triclinic Al2Si2O7(10-1) slab (P-1, #2)
functional: ML-r2SCAN
IP: 7.64 eV

LiCa3Zn(PO4)3 (Cc), (001) surface
functional: ML-r2SCAN
IP: 6.62 eV

rhombohedral SnOsO3(10-11) slab (R-3, #148)
functional: ML-r2SCAN+rVV10
IP: 4.62 eV

SrCaBi4O8 (C2), (100) surface
functional: ML-r2SCAN
IP: 4.62 eV

orthorhombic LiUO3F(101) slab (Pnma, #62)
functional: ML-r2SCAN
IP: 7.25 eV

rhombohedral BaCa6O(PO4)4(0001) slab (R-3m, #166)
functional: ML-r2SCAN
IP: 4.94 eV

Na2In4GaAlSb4Te4 (P-42m), (001) surface
functional: ML-r2SCAN+rVV10
IP: 3.14 eV

tetragonal AgCd2InS4(001) slab (I-42m, #121)
functional: ML-r2SCAN+rVV10
IP: 5.69 eV